orthorhombic Rh3V4B4N3 (Pccm)
functional: ML-r2SCAN meta-GGA
resistivity times mean free path: 17.5 ×10⁻¹⁶ Ω m²

monoclinic Ir2MgN8 (P2/c)
functional: ML-r2SCAN meta-GGA
resistivity times mean free path: 43.2 ×10⁻¹⁶ Ω m²

W2Pt9Zr (Fmm2)
functional: ML-r2SCAN meta-GGA
resistivity times mean free path: 18.4 ×10⁻¹⁶ Ω m²

MgRhAgIn (F-43m)
functional: ML-r2SCAN meta-GGA
resistivity times mean free path: 9.1 ×10⁻¹⁶ Ω m²

hexagonal Mg3Pd2CuIn3 (P-62m)
functional: ML-r2SCAN meta-GGA
resistivity times mean free path: 14.6 ×10⁻¹⁶ Ω m²

Si2IrCu (P21/m)
functional: ML-r2SCAN meta-GGA
resistivity times mean free path: 21.9 ×10⁻¹⁶ Ω m²

orthorhombic YCoSi3 (Cmmm)
functional: ML-r2SCAN meta-GGA
resistivity times mean free path: 16.5 ×10⁻¹⁶ Ω m²

tetragonal C7Rh (P4/mmm)
functional: ML-r2SCAN meta-GGA
resistivity times mean free path: 17.5 ×10⁻¹⁶ Ω m²

Ta4CoMg (P4/mcc)
functional: ML-r2SCAN meta-GGA
resistivity times mean free path: 17.1 ×10⁻¹⁶ Ω m²

tetragonal ZrFeCuPdPt5 (P4/m)
functional: ML-r2SCAN meta-GGA
resistivity times mean free path: 15.2 ×10⁻¹⁶ Ω m²

tetragonal MgAg4Zn5 (P4/mmm)
functional: ML-r2SCAN meta-GGA
resistivity times mean free path: 10.1 ×10⁻¹⁶ Ω m²

tetragonal Zr4GaSi (I422)
functional: ML-r2SCAN meta-GGA
resistivity times mean free path: 15.8 ×10⁻¹⁶ Ω m²